| Compound | Space group | Functional | Bulk modulus [GPa] |
|---|---|---|---|
| Y₂As | P6₃/mmc, No. 194 | ML-r²SCAN | 62 |
| Al₃Ba₄Ti | P4/mmm, No. 123 | ML-r²SCAN | 24.1 |
| LuLa₅Ge₃ | Imm2, No. 44 | ML-PBEsol | 53 |
| In₃AgPd₂Y₂Ca | Amm2, No. 38 | ML-r²SCAN | 79 |
| Tb₂SbN | Pnma, No. 62 | ML-r2SCAN+rVV10 | 80 |
| Co₅FePt₄ | P4/mmm, No. 123 | ML-r²SCAN | 223 |
| GaInCs₆Sb₄ | P2₁/m, No. 11 | ML-r²SCAN | 11.7 |
| MgCuO₂ | Pmna, No. 53 | ML-r2SCAN+U | 159 |
| O₄RuAu₂ | R3̄m, No. 166 | ML-r²SCAN | 120 |
| Bi₃Sn | R3̄m, No. 166 | ML-r2SCAN+rVV10 | 41.2 |
| In₂TlCsTeSe₃ | P2₁, No. 4 | ML-r2SCAN+rVV10 | 20.7 |
| In₄Ti₃MnO₁₂ | Pmma, No. 51 | ML-r2SCAN+U+rVV10 | 189 |
| Sr3B2S6 | C2/c | ML-r2SCAN+rVV10 | 42.3 |
| NiCaGe₂Si | I4mm, No. 107 | ML-r²SCAN | 93 |
| Ti₂Cu₂O₅ | C2, No. 5 | ML-r²SCAN | 101 |
| NaC₁₀As₂H₈Cl₄ | P1̄, No. 2 | ML-r2SCAN+rVV10 | 14.1 |